Surrogate-model predictions

{"formula": "CdTe", "sg": "F-43m", "case": "W migration by the interstitial mechanism, zinc-blende, charge 0", "xc": "estimated DFT-HSE06", "migration barrier [eV]": 1.01}
{"formula": "4H-SiC", "sg": "P63mc", "case": "P on C's site next to Se on C's site", "xc": "ML-estimated DFT-HSE06", "binding energy (positive if they attract) (P_C(+1) + Se_C(+1) → P_C–Se_C(+2)) [eV]": -0.5}
{"formula": "diamond-cubic C", "sg": "Fd3̄m", "case": "antimony diffusing interstitially, q=+3", "xc": "surrogate DFT-HSE06", "migration barrier [eV]": 5.25}
{"formula": "diamond cubic Si", "case": "substitutional palladium dopant adjacent to a vanadium interstitial", "xc": "estimated DFT-HSE06", "binding energy (positive if they attract) (Pd_Si(-1) + vanadium_i(0) → Pd_Si–vanadium_i(-1)) [eV]": 1.51}
{"formula": "InGaZnO₄ (indium gallium zinc oxide)", "sg": "P2/m", "case": "lanthanum replacing gallium adjacent to yttrium replacing zinc, long-range-ordered alloy", "xc": "ML-predicted DFT-HSE06", "binding energy (positive if they attract) (La_Ga(+1) + Y_Zn(+1) → La_Ga–Y_Zn(+2)) [eV]": -0.11}
{"formula": "zinc-blende GaSb", "sg": "F4̄3m", "case": "scandium replacing gallium adjacent to a native antimony interstitial", "xc": "ML-estimated DFT-HSE06", "binding energy (positive if they attract) (Sc_Ga(0) + Sb_i(+1) → Sc_Ga–Sb_i(+1)) [eV]": 0.31}
{"formula": "rutile TiO₂", "sg": "P4₂/mnm", "case": "migration of the Be_Ti–V_Ti pair, q=-6", "xc": "ML-estimated DFT-HSE06", "migration barrier [eV]": 1.42}
{"formula": "beta-Ga₂O₃", "sg": "C2/m", "case": "hafnium replacing gallium adjacent to hafnium replacing gallium", "xc": "estimated DFT-HSE06", "binding energy (positive if they attract) (Fermi level at the host's own trapped hole's level) [eV]": -0.32}
{"formula": "diamond-cubic Ge", "case": "cadmium–vacancy pair", "xc": "ML-predicted DFT-HSE06", "binding energy (positive if they attract) (Cd_Ge(-2) + v_Ge(0) + h⁺ → Cd_Ge–v_Ge(-1)) [eV]": 1.89}
{"formula": "monoclinic ZrO2", "sg": "P21/c", "case": "Cl on O's site next to interstitial Na", "xc": "ML-predicted DFT-HSE06", "remark": "shallow levels aren't counted", "transition level above valence band (+4/+2) [eV]": 0.41}
{"formula": "HfZrO₄ (hafnium zirconium oxide)", "sg": "Pc", "case": "tantalum replacing hafnium adjacent to tungsten replacing hafnium, long-range-ordered alloy", "xc": "ML-estimated DFT-HSE06", "binding energy (positive if they attract) (between neutral defects) [eV]": 0.22}
{"formula": "zinc-blende ZnSe", "sg": "F4̄3m", "case": "niobium replacing zinc adjacent to phosphorus replacing selenium", "xc": "ML-estimated DFT-HSE06", "binding energy (positive if they attract) (between neutral defects) [eV]": 2.48}